A fitted model's guesses for possibly hypothetical materials.

Within ML-r2SCAN, Co<sub>47</sub>Fe<sub>36</sub>Al<sub>4</sub>B<sub>13</sub> glass (remark: a learned potential made the glass; the modulus is about 15% above a fully relaxed glass's) is found to have an E of 165 GPa.

Within ML-r2SCAN+rVV10, IrPdAs (space group Pnma, no. 62) is found to have a bulk modulus B of 205 GPa.